## h-YInO$_{3}$ (10$\bar{1}$0)/Ba$_{2}$HfSe$_{4}$ (010) (Ama2)
ML-r2SCAN+rVV10 with HSE06 band edges results
valence-band edge of YInO$_{3}$ above that of Ba$_{2}$HfSe$_{4}$: -1.82 eV

## amorphous tin silicon gallium oxide (Si/(Sn+Si+Ga) = 0.33, Ga/(Sn+Si+Ga) = 0.3)
ML-r2SCAN+rVV10 results
remark: a learned potential made the glass
elastic modulus: 93 GPa

## triclinic Tb$_{2}$CuGe$_{4}$O$_{12}$ (space group #2)
ML-r2SCAN and HSE06 results
ε$_{inf}$: 3.18

## monoclinic La$_{15}$Si$_{11}$Ge$_{3}$Bi$_{4}$Se$_{6}$ (space group #8)
ML-r2SCAN+rVV10 results
G: 36.6 GPa

## film of tetragonal Sn (100) on monoclinic ZnSiO$_{3}$ (100)
ML-r2SCAN+rVV10 results
remark: this method failed a lab check
work per unit area to separate the interface into two free surfaces: 0.95 J/m2

## orthorhombic Sc$_{2}$ZrCoCu$_{2}$Si$_{3}$ (space group #38)
ML-r2SCAN results
B$_{0}$: 135 GPa

## a-SiBaSrON (30.7 at.% Si, 7.2 at.% Ba, 2 at.% Sr, 39.1 at.% O and 21 at.% N)
ML-r2SCAN+rVV10 results
remark: a learned potential made the glass
material density: 3.40 g/cm^3

## sulfur in palladium at 650 K
ML-r2SCAN results
Gibbs free energy of grain boundary segregation: -1.07 eV

## monoclinic Ho$_{5}$Rh$_{2}$O$_{12}$ (space group #12)
ML-r2SCAN results
remark: 4f levels left out
predicted band gap: 0.00 eV

## monoclinic V$_{7}$Al$_{45}$ (space group #12)
ML-r2SCAN results
B$_{0}$: 107 GPa

## a-TaSiSrON (26.7 at.% Ta, 2.8 at.% Si, 1.9 at.% Sr, 56.9 at.% O and 11.7 at.% N)
ML-r2SCAN with HSE06's shift results
remark: a learned potential made the glass; this method failed a lab check
predicted E$_{g}$ (Tauc): 3.86 eV

## trigonal SrMg$_{2}$As$_{2}$ (10$\bar{1}$1)/orthorhombic YAlO$_{3}$ (110)
ML-r2SCAN+rVV10 with HSE06 band edges results
valence-band edge of SrMg$_{2}$As$_{2}$ above that of YAlO$_{3}$: 3.86 eV

## monoclinic Co$_{2}$Ni$_{5}$Cu$_{2}$ (space group #12)
ML-HSE06 results
predicted band gap: 0.00 eV

## tetragonal ordered TiPtIn$_{0.5}$Al$_{0.5}$ (space group #123)
ML-r2SCAN results
B$_{0}$: 151 GPa

## rhombohedral MoSeS (space group #160), F-on-S substitution
ML-HSE06 results
remark: further charges may be stable
donor level (0/1+) above E$_{v}$: 0.61 eV

## amorphous Zn75Lu25 oxide
ML-r2SCAN results
remark: a learned potential made the glass
ε(0): 13.4

## Hg$_{0.3125}$Cd$_{0.25}$Mg$_{0.4375}$S/In$_{0.375}$Ga$_{0.625}$As$_{0.25}$P$_{0.75}$ heterojunction, pseudomorphic on Cd$_{0.4375}$Mg$_{0.5625}$S(001)
ML-HSE06 with spin–orbit coupling results
remark: this method failed a lab check
conduction-band edge of In$_{0.375}$Ga$_{0.625}$As$_{0.25}$P$_{0.75}$ above that of Hg$_{0.3125}$Cd$_{0.25}$Mg$_{0.4375}$S: 0.46 eV

## monoclinic Li$_{2}$AgFeO$_{4}$ (space group #4)
ML-r2SCAN+U results
electron effective mass m*: 1.86 mₑ

## double perovskite Sr$_{2}$InNbO$_{6}$ (space group #14), N-on-O substitution, optimal growth conditions for forming the defect
ML-r2SCAN with HSE06 band edges results
remark: further charges may be stable
defect formation energy at mid-gap: 2.20 eV

## V4MnC3 (space group P63/mmc)
ML-r2SCAN results
formation energy per atom: -0.49 eV/atom

## tetragonal SrK$_{2}$Ta$_{4}$O$_{12}$ (space group #125)
ML-r2SCAN results
predicted band gap: 2.81 eV

## orthorhombic BaLa$_{6}$In$_{3}$As$_{6}$ (space group #33)
ML-r2SCAN+rVV10 results
G: 33.1 GPa

## NbW in contact with amorphous HfO$_{2}$, interfacial oxygen 7 nm⁻²
ML-r2SCAN results
remark: a learned potential made the glass
work of separation W$_{sep}$ without relaxation: 3.15 J/m2

## hexagonal SrNi$_{3}$In$_{2}$ (space group #191)
ML-r2SCAN results
plasma energy: 4.18 eV